Predictions of a model fitted to DFT:

ML-r2SCAN+rVV10 with HSE06 band edges run on Ba₂SiSe₄ [P2₁/m], substitutional potassium impurity at the barium site (K_Ba) (remark: further charges may be stable) finished: acceptor level (0/1-) above Ev = 0.57 eV
ML-r2SCAN run on LaNiGeAs₆Rh₈ [Fdd2] finished: enthalpy of formation = -0.64 eV per atom